Rough figures, taken from calculations and perturbed at random

monoclinic HfO2 [P21/c], Al_Hf substitution next to a Mg atom occupying a Hf site
functional: approximate HSE06
remark: the host may rearrange around Al_Hf–Mg_Hf(0); the host may rearrange around Al_Hf(+1); the host may rearrange around Mg_Hf(+2)
binding energy with the Fermi level at the host's own trapped hole's level: -0.2 eV

rhombohedral LaAlO3, substitutional Sr on the La site as a nearest neighbour of the Al monovacancy
functional: approximate HSE06
remark: the host may rearrange around Sr_La–v_Al(+1); a lower state of Sr_La–v_Al(+1) may be missing; the host may rearrange around Sr_La–v_Al(0)
+1/0 level, VBM-referenced: 0.31 eV

SiC [P63mc], interstitially diffusing Ga with charge +3, 4H
functional: approximate HSE06
migration barrier (within the (0 0 1) plane): 1.79 eV

cubic BN, C occupying one N site and one C atom in place of a host N atom on neighbouring sites
functional: approximate HSE06
complex binding energy, C_N(0) + C_N(+1) → C_N–C_N(+1): 1.67 eV

α-Al2O3, carbon replacing an oxygen atom next to a hydrogen interstitial
functional: approximate HSE06
binding energy of the -1 complex: 4.5 eV

zinc-blende GaAs, nearest-neighbour configuration of Ga substituting for As and Li at an interstitial site
functional: approximate HSE06
+1/0 charge-state transition energy above the VBM: 0.12 eV

α-quartz SiO2, interstitial potassium beside a carbon atom occupying an oxygen site
functional: approximate HSE06
remark: C_O–K_i(+3) may not be converged; the host may rearrange around C_O–K_i(+3)
pair binding energy (C_O(+2) + K_i(+1) → C_O–K_i(+3)): -0.91 eV

wurtzite GaN [P63mc], one Fe atom in place of a host Ga atom paired with a single Be atom replacing Ga at nearest-neighbour distance
functional: approximate HSE06
transition level above valence band (-1/-2): 2.81 eV

Ga2O3 [C2/m], migration of interstitial Pd, β-phase, charge 0
functional: approximate r2SCAN
rate-limiting migration barrier (along [0 1 0]): 1.27 eV

cubic Y2O3 [Ia-3], N_O-H_i pair
functional: approximate HSE06
energy lowering upon pairing, N_O(-1) + H_i(-1) → N_O–H_i(-2): -0.23 eV

diamond cubic Si, complex of B in place of one Si atom and an extra, interstitial Cr atom
functional: approximate HSE06
Fermi-level-dependent binding energy at the valence band's top: 0.88 eV